Estimates, from a fitted model

For each compound: ML-estimated coefficient of thermal conductivity [W/m·K]; ML-estimated volume per atom V₀ [Å³]
CuTi0.74Sn1.26S4 0.96 20.0
Nb3.9Ge0.1 31.2 17.99
ScSi2PO8 7.0 11.41
Nd5S2Br3O10 1.85 17.43
Fe3ScO6 8.0 10.66
YGa1.9Al0.1 16.8 20.9
Eu2Ga5O9Cl 2.91 14.35
Ca2P (I4/mmm) 3.31 26.9